Q: What does ML-r2SCAN give for Sr3Sn on amorphous SiO2 (remark: a learned potential made the glass)?
A: The unrelaxed work of separation is 2.63 J/m².

Task: estimate the ML-r2SCAN result for a-SiO2 with an Al3Zr overlayer (remark: a learned potential made the glass).
Answer: unrelaxed work of separation 0.79 J/m²

Task: estimate the ML-r2SCAN result for a-HfSiO4 with a Ta3Sr overlayer (remark: a learned potential made the glass).
Answer: unrelaxed work of separation 2.07 J/m²

Q: What does ML-r2SCAN give for a-HfO2 with a PtZn overlayer, interfacial oxygen 4.5 nm⁻² (remark: a learned potential made the glass)?
A: The unrelaxed work of separation is 3.25 J/m².

Task: estimate the ML-r2SCAN result for a-HfO2 with a crystalline Ti3V overlayer (remark: a learned potential made the glass).
Answer: unrelaxed work of separation 4.46 J/m²

Q: What does ML-r2SCAN give for a-HfSiO4 with a crystalline MoReN2 overlayer, interfacial oxygen 4.5 nm⁻² (remark: a learned potential made the glass)?
A: The unrelaxed work of separation is 2.23 J/m².

Task: estimate the ML-r2SCAN result for crystalline TaTiN2 on amorphous HfSiO4 with 7 O/nm² between them (remark: a learned potential made the glass).
Answer: unrelaxed work of separation 3.11 J/m²

Q: What does ML-r2SCAN give for a-HfSiO4 with a crystalline Nb3HfC4 overlayer, interfacial oxygen 2 nm⁻² (remark: a learned potential made the glass)?
A: The unrelaxed work of separation is 2.06 J/m².

Task: estimate the ML-r2SCAN result for MoTa on amorphous ZrO2 with 7 O/nm² between them (remark: a learned potential made the glass).
Answer: unrelaxed work of separation 3.00 J/m²

Task: estimate the ML-r2SCAN result for a-ZrO2 with a largely disordered Zr3Cu overlayer (remark: a learned potential made the glass).
Answer: unrelaxed work of separation 4.30 J/m²

Task: estimate the ML-r2SCAN result for a-HfSiO4 with a largely disordered Ni3Hf overlayer, interfacial oxygen 4.5 nm⁻² (remark: a learned potential made the glass).
Answer: unrelaxed work of separation 2.55 J/m²

Q: What does ML-r2SCAN give for a-Al2O3 with an Y3Zr overlayer, interfacial oxygen 7 nm⁻² (remark: a learned potential made the glass)?
A: The unrelaxed work of separation is 2.95 J/m².